Estimated by a model fitted to DFT

When As on C's site next to Ba on Si's site in 4H-SiC [P63mc] is calculated with estimated HSE06 (remark: shallow levels aren't counted), the ε(+2/+1) referenced to the valence band edge is 0.21 eV.

When the Na_Hf-Y_Hf pair in monoclinic HfO2 [P21/c] is calculated with surrogate HSE06, the fixed-charge binding energy (q = +1) is 0.65 eV.